PdSb2 on Ge(110) by ML-r²SCAN => energy per unit interface area 0.75 J m-2
CuS on diamond(001) by ML-r²SCAN => energy per unit interface area 4.01 J m-2
CuS/InGaP2(110) metal-semiconductor junction by ML-r²SCAN => energy per unit interface area 0.27 J m-2
Ti5Ge3/CdTe(001) metal-semiconductor junction by ML-r²SCAN => energy per unit interface area 0.61 J m-2
OsO2/AlN(10-10) metal-semiconductor junction by ML-r²SCAN => energy per unit interface area -1.03 J m-2
Y3Ge5 on AlGaN2(0001) by ML-r²SCAN => energy per unit interface area 0.80 J m-2
PdIn/InAs(001) metal-semiconductor junction by ML-r²SCAN => energy per unit interface area 0.82 J m-2
Zr3In on InAlAs2(001) by ML-r²SCAN => energy per unit interface area -0.30 J m-2
ErAs/GaN(10-10) metal-semiconductor junction by ML-r²SCAN => energy per unit interface area 1.43 J m-2
ScAg/AlGaAs2(001) metal-semiconductor junction by ML-r²SCAN => energy per unit interface area -0.72 J m-2
Er/ZnTe(001) metal-semiconductor junction by ML-r²SCAN => energy per unit interface area -1.86 J m-2
IrO2/ZnO(0001) metal-semiconductor junction by ML-r²SCAN => energy per unit interface area 1.17 J m-2
Mg/GaN(10-10) metal-semiconductor junction by ML-r²SCAN => energy per unit interface area -0.02 J m-2
ReB2 on GaP(110) by ML-r²SCAN => energy per unit interface area 2.54 J m-2
Tb/ZnS(001) metal-semiconductor junction by ML-r²SCAN => energy per unit interface area -3.94 J m-2
Zr2Si/AlN(10-10) metal-semiconductor junction by ML-r²SCAN => energy per unit interface area 1.99 J m-2
La5Si3 on AlGaAs2(001) by ML-r²SCAN => energy per unit interface area -1.32 J m-2
MoIr3/InGaAs2(110) metal-semiconductor junction by ML-r²SCAN => energy per unit interface area 1.26 J m-2
K/GaN(0001) metal-semiconductor junction by ML-r²SCAN => energy per unit interface area 1.71 J m-2
Tl/ZnO(10-10) metal-semiconductor junction by ML-r²SCAN => energy per unit interface area 0.91 J m-2
YCu2 on GaSb(001) by ML-r²SCAN => energy per unit interface area -0.59 J m-2
PtSi/O-terminated diamond(111) metal-semiconductor junction by ML-r²SCAN => energy per unit interface area -4.16 J m-2
Ti2Cu3/CdTe(110) metal-semiconductor junction by ML-r²SCAN => energy per unit interface area 0.32 J m-2
MoNi3/Ga2AsP(110) metal-semiconductor junction by ML-r²SCAN => energy per unit interface area 0.79 J m-2